These calculated values have been blurred a little, so none is exact

| formula | space group | system | theory | result |
|---|---|---|---|---|
| bixbyite indium sesquioxide | Ia-3, No. 206 | Sn dopant on an In site next to a H interstitial (Sn_In–H_i) | approximate HSE06 | binding energy (positive if they attract) (between neutral defects) -0.27 eV |
| wurtzite zinc(II) oxide | - | In dopant on a Zn site next to a Sn dopant on a Zn site (In_Zn–Sn_Zn) | approximate HSE06 | binding energy (positive if they attract) (In_Zn(+1) + Sn_Zn(+1) → In_Zn–Sn_Zn(+2)) -0.02 eV |